Properties predicted by machine learning.

With ML-r²SCAN+rVV10, we obtain for glassy (SnO2)0.78(In2O3)0.22 (remark: a learned potential made the glass) a ΔE_form of -1.76 eV/atom.

Calculations on Zr2Sb2S7 in Imm2 with ML-r²SCAN+rVV10 yield a hole effective mass m_p* of 1.30 m0.

With ML-r2SCAN, we obtain for Hf2TiNb3C6 in P-62m a modulus of rigidity of 193 GPa.

Calculations on the orthorhombic Cu2GeTe3(010)/4H SiC(10-10) interface with ML-r²SCAN+rVV10 with HSE06 band edges (remark: this method failed a lab check) yield a barrier height Φ_Bn of 1.63 eV.